Approximate values: calculated results with some random noise added.

[approximate HSE06] The (1−/0) thermodynamic transition level above the valence band edge for antisite Ga on the As sublattice paired with O at the As position in As1 Ga1 is 0.79 eV.
The (1−/0) thermodynamic transition level above the valence band edge that approximate HSE06 assigns to Zr at the Hf position in ferroelectric orthorhombic HfO2 is about 5.4 eV.
System: interstitial W diffusion in Se1 Zn1 (+3 charge state, unpaired electrons: 3); functional: approximate r2SCAN; 3D migration barrier: 1.27 eV.
The predicted conduction band lineup (Mo0.5W0.5S2 measured from PtTe2) for monolayer Mo0.5W0.5S2 stacked on monolayer PtTe2, using approximate r²SCAN+rVV10 with HSE06 band edges, is 0.1 eV.
With the approximate r²SCAN+rVV10 functional, the work of separation without relaxation for the Sc (0001)/ML HfSe2 contact works out to 1.97 J m-2.
For Ga substituting for Ge or Si at the Si0.5Ge0.5/Si(110) heterointerface (1.19×10¹⁴ atoms/cm²) (remark: the alloy is an ordered stand-in), approximate r2SCAN gives the partition energy in Si0.5Ge0.5 relative to Si as -0.39 eV.
Estimated segregation energy from bulk GaN for interstitial F at the Al0.25Ga0.75N/GaN(0001) interface (2.85×10¹⁴ atoms/cm²) (approximate r2SCAN): -0.19 eV.
The approximate r²SCAN+rVV10 prediction for the W_sep of Ni (111) on Ga2O3 (01−12) (corundum type) (remark: this method failed a lab check: a work of adhesion's change between two substrates) is 2.33 J m-2.
For the (1+/2+) thermodynamic transition level above the valence band edge of Ga at the Al position paired with a native N interstitial in Al1 N1, approximate HSE06 yields 1.4 eV.
The approximate r2SCAN functional places the minimum computed energy of the pair at 3.98 Å relative to the pair at its shortest separation (total charge 0) for P at the S position paired with Re at the Mo position in molybdenite (MoS2) (P63/mmc, #194) at about 0.42 eV.
Within approximate HSE06, the (3−/1−) thermodynamic transition level above the valence band edge for Ga at the Al position paired with Ti at the Al position in α-Al2O3 comes to 7.91 eV.
Note that the approximate r2SCAN energy change on moving the impurity from bulk silicon to the interface for B replacing Ge or Si at the interface between Ge and the Si(110) substrate (0.8×10¹⁴ atoms/cm²) is -0.3 eV.
The approximate HSE06 number for the E_b (isolated defects minus complex) for neutral defects of Li at the Zn position paired with N at the Se position in Se1 Zn1 is 0.0 eV.
With exchange and correlation described by approximate HSE06, the dopant energy in bulk Ge relative to bulk Si0.25Ge0.75 for boron replacing germanium or silicon at the interface between the Ge layer and the Si0.25Ge0.75(001) substrate (1.59×10¹⁴ atoms/cm²) (remark: the alloy is an ordered stand-in) is -0.09 eV.
For Al at the Si position paired with Al at the Si position in quartz (SiO2) (P3221, #154), the approximate HSE06 (0/1+) thermodynamic transition level below the conduction band edge is about 7.52 eV.
Within the approximate r²SCAN+rVV10 approximation, the W_sep for Ag (111) on rock salt-type VC (110) takes the value about 2.19 J m-2.
Our approximate HSE06 estimate of the E_b (isolated defects minus complex) for Fermi level at the host's own trapped hole's level for Ge at the Zr position paired with F in an interstitial position in monoclinic ZrO2 (P21/c, #14) (remark: Ge_Zr–F_i(+2) can rearrange into a lower defect; Ge_Zr–F_i can rearrange into a lower defect; the host may rearrange around Ge_Zr–F_i(+2); F_i(+1) can rearrange into a lower defect; F_i can rearrange into a lower defect) is about 0.12 eV.
For the valence band lineup (Si measured from Si0.75Ge0.25) of the interface of Si on Si0.75Ge0.25(001) (remark: the alloy is an ordered stand-in), approximate r2SCAN yields about 0.06 eV.
